formula, space group, case, theory, remark, result
TiN(001)/WO₃(001) (monoclinic tungsten trioxide structure), -, -, ML-r²SCAN+rVV10 with HSE06 band edges, -, electron barrier 0.10 eV
Na₈MgSb₂O₁₀, P1̄, -, ML-DFT (r2SCAN), -, bulk modulus 83 GPa
Pt(100)/single-layer BiOI, -, -, ML-r²SCAN+rVV10 with HSE06 band edges, this method failed a lab check, electron barrier -0.25 eV
A15 Mo, -, dilute Sn solute, ML-DFT (r2SCAN), -, heat of solution from its element 0.30 eV
V₈Be, I4/mmm, "neutral Be vacancy, Be-rich growth conditions", ML-DFT (r2SCAN), -, defect formation energy 2.29 eV
Zr₂Ti₁₀SnTe₉, R3, -, ML-r²SCAN+rVV10, -, predicted band gap 0.00 eV
In6Pd, Cmcm, (100) surface, ML-DFT (r2SCAN), -, work function 4.07 eV
Fm-3m TaC(100) on I-42m Cu2CdSiTe4(001), -, -, ML-r²SCAN+rVV10 with HSE06 band edges, this method failed a lab check, electron barrier 0.36 eV